A fitted model's guesses for real and hypothetical materials (not simulated directly):

[ML-r2SCAN] Lu2W2O9 [P-1, No. 2], Lu/W site exchange, charge: 0: energy to exchange two nearby atoms = 3.59 eV
[ML-r2SCAN] Ba4PdAg [C2/c], Ag and Pd on each other's sites, charge: 0: energy to exchange two nearby atoms = 0.11 eV
[ML-r2SCAN] SrCuZn2Ge [I4mm, No. 107], Zn/Cu site exchange, charge: 0: energy to exchange two nearby atoms = 0.11 eV
[ML-r2SCAN+rVV10] Cu2MgSe2 [P2_1, No. 4], Mg/Cu site exchange, charge: 0: energy to exchange two nearby atoms = 0.57 eV
[ML-r2SCAN] Mg3ZnNb2O9 [P-3m1], Nb and Zn on each other's sites, charge: 0: energy to exchange two nearby atoms = 1.01 eV
[ML-r2SCAN] Li2Y5In9 [P4/nmm, No. 129], In/Li site exchange, charge: 0: energy to exchange two nearby atoms = 0.85 eV
[ML-r2SCAN] C11H14N3O5P [P-1, No. 2], N/C site exchange, charge: 0: energy to exchange two nearby atoms = 0.40 eV
[ML-r2SCAN] PdCu3Ga8 [P4/mmm, No. 123], Cu/Pd site exchange, charge: 0: energy to exchange two nearby atoms = 0.02 eV
[ML-r2SCAN] Zn4IrPdPtAu [C222], Au and Pt on each other's sites, charge: 0: energy to exchange two nearby atoms = -0.06 eV
[ML-r2SCAN] TiAs2 [P6_222, No. 180], As/Ti site exchange, charge: 0: energy to exchange two nearby atoms = 3.62 eV
[ML-r2SCAN] Ba4La2RuSbO12 [C2/m, No. 12], Ru/Sb site exchange, charge: 0: energy to exchange two nearby atoms = 0.05 eV
[ML-r2SCAN] DyPtPb [P6_3mc, No. 186], Pt/Pb site exchange, charge: 0: energy to exchange two nearby atoms = 1.99 eV
[ML-r2SCAN+rVV10] HgIn2SnAs4 [I-42m, No. 121], In/Sn site exchange, charge: 0: energy to exchange two nearby atoms = 0.12 eV
[ML-r2SCAN+rVV10] La3BeAlS7 [P63], La and S on each other's sites, charge: 0: energy to exchange two nearby atoms = 7.69 eV
[ML-r2SCAN] La2Cu2Au [C2/m, No. 12], Cu/Au site exchange, charge: 0: energy to exchange two nearby atoms = 0.12 eV
[ML-r2SCAN] Cu7ScSi8 [P-1, No. 2], Cu/Sc site exchange, charge: 0: energy to exchange two nearby atoms = 1.76 eV
[ML-r2SCAN] ZnAlAsS [R3m, No. 160], Al/Zn site exchange, charge: 0: energy to exchange two nearby atoms = 0.54 eV
[ML-r2SCAN] Co2ZnB2 [Cmmm, No. 65], Co/B site exchange, charge: 0: energy to exchange two nearby atoms = 2.19 eV
[ML-r2SCAN] CrRh5Pt2 [I4/mmm], Rh and Cr on each other's sites, charge: 0: energy to exchange two nearby atoms = 0.07 eV
[ML-r2SCAN] Ni2MnSi [Fm-3m, No. 225], Mn/Si site exchange, charge: 0: energy to exchange two nearby atoms = 0.82 eV
[ML-r2SCAN] Hf6MoSb2 [P-62m, No. 189], Mo/Sb site exchange, charge: 0: energy to exchange two nearby atoms = 1.48 eV
[ML-r2SCAN] Sr6SiGeO10 [P-3, No. 147], Ge/Sr site exchange, charge: 0: energy to exchange two nearby atoms = 3.85 eV
[ML-r2SCAN] PrSiP3 [Pna2_1, No. 33], Pr/P site exchange, charge: 0: energy to exchange two nearby atoms = 4.21 eV
[ML-r2SCAN+rVV10] Bi3Te3AsSe3 [R-3c, No. 167], Bi/As site exchange, charge: 0: energy to exchange two nearby atoms = -0.01 eV
[ML-r2SCAN] SrPt4Mg2 [I4/mcm, No. 140], Pt/Mg site exchange, charge: 0: energy to exchange two nearby atoms = 1.70 eV
[ML-r2SCAN] Sr2UO2(PO4)2 [P-1], Sr and U on each other's sites, charge: 0: energy to exchange two nearby atoms = 5.37 eV
[ML-r2SCAN+rVV10] Sr5Bi3 [P6_3/mcm, No. 193], Bi/Sr site exchange, charge: 0: energy to exchange two nearby atoms = 5.05 eV
[ML-r2SCAN] CaBeSi2As4 [I-4, No. 82], Si/Ca site exchange, charge: 0: energy to exchange two nearby atoms = 1.88 eV
[ML-r2SCAN] MgBeC [P3m1, No. 156], C/Mg site exchange, charge: 0: energy to exchange two nearby atoms = 5.73 eV
[ML-r2SCAN] Ti4VRu6W [Pm-3m, No. 221], Ru/Ti site exchange, charge: 0: energy to exchange two nearby atoms = 1.50 eV
[ML-r2SCAN] EuSrSi [Pnma, No. 62], Eu/Sr site exchange, charge: 0: energy to exchange two nearby atoms = 0.24 eV
[ML-r2SCAN] La3Pd [P6_3/mmc, No. 194], Pd/La site exchange, charge: 0: energy to exchange two nearby atoms = 1.98 eV